CHf2Ta (space group C222_1); ML-DFT (r2SCAN); predicted band gap: 0.00 eV